# Properties predicted by machine learning for real and hypothetical materials (not simulated directly)

With ML-r2SCAN+rVV10, we obtain for H22PbC24SO5 (C222) a hole mass of 5.1 m_e.
Calculations on triclinic SrY2Al4O10 (P1) with ML-DFT (r2SCAN) yield a hole mass of 3.8 m_e.
Calculations on tetragonal Rb4Ca3Br10 (I4/mmm) with ML-r2SCAN+rVV10 yield a hole mass of 4.7 m_e.
With ML-r2SCAN+rVV10, we obtain for orthorhombic LiTlThS3 (Cmcm) a hole mass of 1.13 m_e.
With ML-r2SCAN+rVV10, we obtain for HgCd3Te4 (P-43m) a hole mass of 0.56 m_e.
Calculations on tetragonal GdBi2O4Cl (P4/mmm) with ML-DFT (r2SCAN) yield a hole mass of 1.23 m_e.
With ML-r2SCAN+rVV10, we obtain for triclinic Nb3SbF20 (P-1) a hole mass of 41 m_e.
Calculations on orthorhombic Cu3Te3WC3O11F11 (Fmm2) with ML-r2SCAN+rVV10 yield a hole mass of 7.2 m_e.
Calculations on orthorhombic ZnCoBiO4 (Imma) with ML-r2SCAN+U yield a hole mass of 2.03 m_e.
With ML-r2SCAN+rVV10, without spin-orbit coupling, averaged at 300 K, over all directions, we obtain for monoclinic YCoH13C10N11 (P21/m) a mean hole mass of 6.1 mₑ.
With ML-DFT (r2SCAN), we obtain for triclinic Ba2AgF6 (P-1) a hole mass of 7.8 m_e.
With ML-r2SCAN+rVV10, we obtain for Tl2ScPuSe4 (P2/m) a hole mass of 0.90 m_e.
With ML-DFT (r2SCAN), we obtain for orthorhombic NaYb(CO3)2 (Pmc21) a hole mass of 5.4 m_e.
With ML-r2SCAN+rVV10, we obtain for tetragonal Al2Ga2SiGeTe2 (I-42m) a hole mass of 0.36 m_e.
With ML-r2SCAN+rVV10, we obtain for triclinic RuCl2F2 (P-1) a hole mass of 5.5 m_e.
Calculations on orthorhombic cesium magnesium phosphate (Pnma) with ML-DFT (r2SCAN) yield a hole mass of 4.8 m_e.